A single iridium impurity atom in Pt was studied in ML-r²SCAN, where its heat of solution from its element equals 0.07 eV.